Estimates for ideal, clean interfaces

Crystal & Theory & Interfacial work of separation [J m⁻²] \\
\hline
Cmcm BaPd(010) on P6/mmm NbB2(10-11) & ML-r2SCAN+rVV10 & 1.44 \\
P4_2/mnm MoO2 (001) on a P4/mmm NbIr (101) substrate & ML-r2SCAN+rVV10 & 3.23 \\
P6/mmm CoSn (0001) on a Pm-3m Cu3Au (111) substrate & ML-r2SCAN+rVV10 & 3.39 \\
Pnnm RuSb2(110) on R-3c InBO3(10-14) & ML-r2SCAN+rVV10 & 0.52 \\